Values estimated by a neural network for materials that may not exist.

Calculations on the interface between Pt(111) and KTaO3(110) with ML-r2SCAN+rVV10 with HSE06 band edges yield an n-type SBH of 0.3 eV.